Estimated by a model fitted to DFT

| crystal | method | work of separation [J/m2] |
|---|---|---|
| W (100) [Im-3m]/TaN (11-20) [P-62m] | ML-predicted r2SCAN+rVV10 | 4.28 |
| Cs2TeBr6 (100) [Fm-3m]/NaHoS2 (10-14) [R-3m] | ML-predicted r2SCAN+rVV10 | 0.25 |